Estimates, from a fitted model

# ML-estimated fundamental band gap [electron-volts]; ML-estimated elastic modulus [GPa]
Ho1.99Eu0.01O2S: 4.66 180
AsKS4: 2.41 21
CdYCsO3: 3.75 90
Fe3Rb2Se4O12: 2.70 51
CsLa2AgSe0.8S3.2: 2.37 59
PdCl2O6: 2.38 23
Li2Nd2Ti3O10: 3.53 190
NaCd0.25Zn0.75P: 1.59 68